Compound  Space group  System  Method  Remark  Result
Si88As12 glass  -  -  ML-r²SCAN+rVV10  a learned potential made the glass  energy of formation from the elements 0.15 eV/atom
Tl2MoAs4Na6S2 (001)  P-1, No. 2  -  ML-r²SCAN+rVV10  -  surface energy σ 0.31 J/m²
PbTiO3/La0.5Y0.5Sc0.75In0.25O3 interface on a (001) La0.5Y0.5ScO3 substrate  -  -  an ML model of a dielectric-dependent hybrid with spin–orbit coupling  this method failed a lab check  conduction band offset Ec(La0.5Y0.5Sc0.75In0.25O3) − Ec(PbTiO3) 3.02 eV
WBi7Si8O28  P1, No. 1  -  ML-DFT (r2SCAN)  -  shear modulus μ 43.1 GPa
B2O3-Al2O3-ZnO glass (40 mol% Al2O3 and 18.2 mol% ZnO, balance B2O3)  -  -  ML-r²SCAN+rVV10  a learned potential made the glass  energy of formation from the elements -2.76 eV/atom
MgS  R3m, No. 160  point defect Cl_S, in the growth limit that most favours this defect  ML-r²SCAN with HSE06 band edges  further charges may be stable  ΔHf (EF = E_VBM + Eg/2) -0.32 eV
TeO2-HfO2-Y2O3 glass (33.3 mol% HfO2 and 4.2 mol% Y2O3, balance TeO2)  -  -  ML-r²SCAN+rVV10  a learned potential made the glass  energy of formation from the elements -2.12 eV/atom
Nb2Zn3Ga3  Pmmm  -  ML-DFT (r2SCAN)  -  bulk elastic modulus 138 GPa
BeRu4V3  R-3m, No. 166  -  ML-DFT (r2SCAN)  -  ħω_p 3.21 eV
Fm-3m NaH(100) on Pnma CaSnO3(001)  -  -  ML-r²SCAN+rVV10 with HSE06 band edges  -  valence band offset Ev(NaH) − Ev(CaSnO3) 0.94 eV
Ba2ScAuSe5  Cmc21  -  ML-r²SCAN and r²SCAN+rVV10  -  electronic dielectric constant 8.5
Ni3Ti4MgO12  P3, No. 143  -  ML-DFT (r2SCAN)  -  mh* 10.9 m0
RuGaB2  Cmcm, No. 63  -  ML-DFT (r2SCAN)  -  shear modulus μ 97 GPa
WMnPb2O6  Cmc21, No. 36  -  ML-r²SCAN+U  -  formation energy per atom -1.87 eV/atom
Sn2Ca3  P4/mbm, No. 127  -  ML-DFT (r2SCAN)  -  estimated energy band gap 0.00 eV
amorphous Al61Ti34W5 oxide  -  -  ML-r²SCAN with HSE06's shift  a learned potential made the glass; this method failed a lab check  estimated Eg (Tauc) 4.20 eV
Zr17Nb5ZnCo2Re3  R3m  -  ML-DFT (r2SCAN)  -  formation energy per atom -0.11 eV/atom
interface between Ir(111) and wolframite-type MgWO4(−111)  -  -  ML-r²SCAN+rVV10 with HSE06 band edges  -  φBn 1.30 eV
OP3  R-3m, No. 166  interchange of one P atom and one O atom, charge: 0  ML-DFT (r2SCAN)  -  formation energy of a close antisite pair 2.86 eV
Fe5TiBa3As9O26  P-1, No. 2  -  ML-r²SCAN+U  -  average electron effective mass 21.3 m0
UAg2Sr2Se5  C2/m, No. 12  -  ML-r²SCAN+rVV10  -  shear modulus μ 21.1 GPa
Al2O3-BaO-La2O3 glass (36.1 mol% BaO and 16.4 mol% La2O3, balance Al2O3)  -  -  ML-DFT (r2SCAN)  a learned potential made the glass  static relative permittivity 12.9
amorphous Si59Al18Ti14La9 oxide  -  -  an ML model of a learned potential  -  mass density 2.79 g/cm^3
BaSnO3/LaScxIn1−xO3 (x = 0.5) interface on a (001) KTaO3 substrate  -  -  an ML model of a dielectric-dependent hybrid with spin–orbit coupling  this method failed a lab check  valence band offset Ev(BaSnO3) − Ev(LaSc0.5In0.5O3) -0.68 eV
YKGeS3  P21/m, No. 11  -  ML-hybrid DFT (HSE06)  -  estimated energy band gap 1.76 eV
LuIr2(111) [Fd-3m] grown on Hf3AlN(010) [Cmcm]  -  -  ML-r²SCAN+rVV10  this method failed a lab check  ideal work of separation (W_sep) 5.58 J/m²
amorphous SiO2/HfO2 stack with an oxide layer whose cations are 50% neodymium and 50% tellurium  -  -  ML-DFT (r2SCAN)  a learned potential made the glass; this method failed a lab check; the HfO2 is largely crystalline  ΔVth -0.574 V
PdSbO4  Cmmm, No. 65  -  ML-hybrid DFT (HSE06)  -  estimated energy band gap 0.00 eV
AlBeAsTe  P3m1, No. 156  -  ML-r²SCAN+rVV10  -  shear modulus μ 41.7 GPa
Sn3CaTe4 (10-10)  R3m, No. 160  -  ML-DFT (r2SCAN)  -  VBM depth below vacuum 4.56 eV
GaAlSb2  I-42d  (312) surface  ML-DFT (r2SCAN)  -  surface energy σ 0.68 J/m²
Ta3Tc  Fm-3m  (210) surface  ML-DFT (r2SCAN)  -  work function φ 4.10 eV